A fitted model's guesses for real and hypothetical materials (not simulated directly)

Ir₂La₂V₃W₄Zn₂ (space group I-4m2) | ML-r²SCAN | highest plasma frequency: 3.04 eV
Ba₃MgPt₃ (space group Cmcm) | ML-r²SCAN | highest plasma frequency: 2.88 eV
MnRb₃Te₆Ti₂ (space group C2/m) | ML-r2SCAN+rVV10 | highest plasma frequency: 1.08 eV
Y4Ni2AuZn (space group R-3m) | ML-r²SCAN | highest plasma frequency: 4.60 eV
AlN₈Nb₃S₄V₁₆ (space group Imm2) | ML-r²SCAN | highest plasma frequency: 2.74 eV
Ga5W2 (space group P4/mbm) | ML-r²SCAN | highest plasma frequency: 4.20 eV
La₅Ni₅Si (space group P-6m2) | ML-r²SCAN | highest plasma frequency: 2.53 eV
InNi₂Pd₅ (space group I4/mmm) | ML-r²SCAN | highest plasma frequency: 4.42 eV
AuBa₂Pt₂ (space group Cmce) | ML-r²SCAN | highest plasma frequency: 3.12 eV
CaGaZn₂ (space group P6₃/mmc) | ML-r²SCAN | highest plasma frequency: 5.50 eV
Mn₃Ni₂Pa₂Pt (space group Pmmn) | ML-r²SCAN | highest plasma frequency: 2.46 eV
Fe2PtSn (space group Pmmm) | ML-r²SCAN | highest plasma frequency: 6.24 eV